Estimated by a model fitted to DFT

Fd-3m YPt2(110) on P4/mmm PdHg(101) by ML-r2SCAN+rVV10 => ideal work of separation 2.38 J/m2